Properties predicted by machine learning for possibly hypothetical materials.

Task: estimate the ML-r2SCAN+U result for cubic ZrV₂O₄ (Fd3̄m, No. 227).
Answer: maximum local moment m_max 2.17 μB

Q: What does ML-r²SCAN give for orthorhombic TiZrMn₆ (Pmm2, No. 25)?
A: The maximum local moment m_max is 3.77 μB.

Task: estimate the ML-r²SCAN result for triclinic Hg₁₀Ni₆TcO₁₇(OH) (P1, No. 1).
Answer: maximum local moment m_max 1.60 μB

Task: estimate the ML-r2SCAN+U result for tetragonal CaMg₂₄Cd₃Ni₄O₃₂ (I4/mmm, No. 139).
Answer: maximum local moment m_max 1.68 μB

Q: What does ML-r2SCAN+U give for PbZnCo(PO4)2 (P-1)?
A: The maximum local moment m_max is 2.61 μB.

Task: estimate the ML-r2SCAN+U result for monoclinic Fe₂O(NO₃)₄ (C2, No. 5).
Answer: maximum local moment m_max 3.84 μB

Q: What does ML-r2SCAN+U give for tetragonal MnPtSnO₆ (P4₂nm, No. 102)?
A: The maximum local moment m_max is 2.62 μB.

Task: estimate the ML-r²SCAN result for triclinic CuHfN₂ (P1, No. 1).
Answer: maximum local moment m_max 0.380 μB

Q: What does ML-r²SCAN give for monoclinic Sn₂VCl₆ (P2₁/c, No. 14)?
A: The maximum local moment m_max is 2.39 μB.

Q: What does ML-r2SCAN+U give for rhombohedral BeFeGeO₄ (R3, No. 146)?
A: The maximum local moment m_max is 3.43 μB.

Q: What does ML-r2SCAN+rVV10 give for trigonal NbV₁₄Ga₃Te₂₄S₆ (P3m1, No. 156)?
A: The maximum local moment m_max is 1.87 μB.

Task: estimate the ML-r²SCAN result for orthorhombic SrCo₂O₄ (Pmmn, No. 59).
Answer: maximum local moment m_max 1.76 μB